Surrogate-model predictions for real and hypothetical materials (not simulated directly)

Calculations on the thallium copper nickel fluoride Tl2Cu2NiF6 (C2/m, no. 12) with ML-r²SCAN+U yield a CBM effective mass of 0.65 mₑ.

With ML-r²SCAN, we obtain for Bi2Sb2SiO8 (Pcca, no. 54) a CBM effective mass of 0.63 mₑ.

Calculations on C8H40N4O16As4 (P21/c, no. 14) with ML-r²SCAN+rVV10 yield a CBM effective mass of 0.87 mₑ.

Calculations on Cs3Na3Ge2O7 (P-1, no. 2) with ML-r²SCAN yield a CBM effective mass of 0.41 mₑ.

Calculations on the potassium europium fluoride K3EuF7 (Cm, no. 8) with ML-r²SCAN yield a CBM effective mass of 22.0 mₑ.

Calculations on Cs2Rb5MoBr3O5 (P-1) with ML-r²SCAN+rVV10 yield a CBM effective mass of 3.7 mₑ.

With ML-r²SCAN+U+rVV10, we obtain for the lithium tungsten chloride Li2WCl6 (C2/c, no. 15) a CBM effective mass of 6.4 mₑ.

Calculations on RbTaH2Br8 (P-1, no. 2) with ML-r²SCAN+rVV10 yield a CBM effective mass of 2.9 mₑ.

With ML-r²SCAN, we obtain for HgV2PuO8 (C2/m) a CBM effective mass of 13.8 mₑ.

With ML-r²SCAN+U, we obtain for Sr2CeSbO6 (C2/m, no. 12) a CBM effective mass of 0.89 mₑ.

Calculations on the barium nickel fluoride Ba2NiF6 (C2/c, no. 15) with ML-r²SCAN+U+rVV10 yield a CBM effective mass of 30 mₑ.

With ML-r²SCAN, we obtain for the yttrium iron nitride Y3FeN4 (Pmn21, no. 31) a CBM effective mass of 2.47 mₑ.

Calculations on C12H15FP2OS (P-1) with ML-r²SCAN+rVV10 yield a CBM effective mass of 5.1 mₑ.

Calculations on KMnTiCl6 (C2/c) with ML-r²SCAN+U+rVV10 yield a CBM effective mass of 16.6 mₑ.

With ML-r²SCAN, we obtain for the sodium zirconium tin fluoride Na9Zr2SnF21 (P-1, no. 2) a CBM effective mass of 1.80 mₑ.

With ML-r²SCAN+rVV10, we obtain for NaReSi4Sn3O18 (P-42m) a CBM effective mass of 5.6 mₑ.

With ML-r²SCAN, we obtain for the Rb-K-Zn-Sn compound RbKZnSn (P21/m, no. 11) a CBM effective mass of 0.76 mₑ.

Calculations on the rubidium silver lutetium iodide Rb2AgLuI6 (Fm-3m, no. 225) with ML-r²SCAN+rVV10 yield a CBM effective mass of 0.60 mₑ.

With ML-r²SCAN+rVV10, we obtain for the cesium potassium indium bromide Cs2KInBr6 (Fm-3m, no. 225) a CBM effective mass of 0.46 mₑ.

Calculations on KTlLi2Cl6 (R-3) with ML-r²SCAN+rVV10 yield a CBM effective mass of 1.35 mₑ.

Calculations on strontium sulfite (Pnma, no. 62) with ML-r²SCAN yield a CBM effective mass of 2.11 mₑ.

Calculations on TlGeF5 (C2/c, no. 15) with ML-r²SCAN yield a CBM effective mass of 0.83 mₑ.

With ML-r²SCAN+rVV10, we obtain for K2HgCl2F2 (I4/mmm, no. 139) a CBM effective mass of 0.60 mₑ.

With ML-r²SCAN, we obtain for RbLa6TmZn3Pd3O20 (P-1) a CBM effective mass of 1.76 mₑ.